Surrogate-model predictions

At the estimated HSE06 level, Hf-site Lu next to Hf-site Nb (LuHf–NbHf) in orthorhombic hafnium oxide (HfO₂) (Pca2₁) (remark: shallow levels aren't counted) shows a (+1/0) level relative to the valence band maximum of 0.43 eV.